# Surrogate-model predictions (not first-principles results)

[ML-r2SCAN+rVV10] MgAl2Ni6B3 [Fm-3m]: G = 82 GPa
[ML-r²SCAN] Cs2TlSc3F12 [R-3m]: G = 20.3 GPa
[ML-r²SCAN] La3O4 [I-43m]: G = 34.2 GPa
[ML-r2SCAN+U] Y7Co16FeO32 [C2]: G = 69 GPa
[ML-r²SCAN] MnZn3Tc4NiRu3 [Pnma]: G = 95 GPa
[ML-r²SCAN] Hf3CoPdCuAl3 [P-6]: G = 80 GPa
[ML-r²SCAN] Ca4La12MgSc3Au16 [Cmc21]: G = 17.2 GPa
[ML-PBEsol] Sc3Se2Ca2 [C2/m]: G = 28.0 GPa
[ML-r²SCAN] ZnZr3Pd2N [P4/mmm]: G = 60 GPa
[ML-r2SCAN+rVV10] ScZn3 [Pm-3m]: G = 44.0 GPa
[ML-r²SCAN] MgSc3Ag [C2/c]: G = 27.8 GPa
[ML-r²SCAN] Fr4BeAlSi4O12Cl [I-4]: G = 25.4 GPa
[ML-r²SCAN] YTiAs [I4/mmm]: G = 63 GPa
[ML-r²SCAN] Gd8Ga24CoRu7 [Pm-3m]: G = 65 GPa
[ML-r2SCAN+U] Li2CrO3 [Cmc21]: G = 37.1 GPa
[ML-r²SCAN] Ti2PdC3 [P21/m]: G = 122 GPa
[ML-r²SCAN] TaZnAu2 [P4/mmm]: G = 50 GPa
[ML-r²SCAN] BaRhSi4 [Pmma]: G = 48.0 GPa
[ML-r²SCAN] YbAu [Pm-3m]: G = 28.8 GPa
[ML-r²SCAN] IMnRhAs2 [I-4m2]: G = 14.0 GPa
[ML-r²SCAN] La26O25 [P4/mmm]: G = 59 GPa
[ML-r²SCAN] TiIrGe [Ima2]: G = 81 GPa
[ML-r²SCAN] ZrTiAs2Te2 [Imm2]: G = 61 GPa
[ML-r2SCAN+rVV10] Ba2CaUS6 [P21/c]: G = 23.0 GPa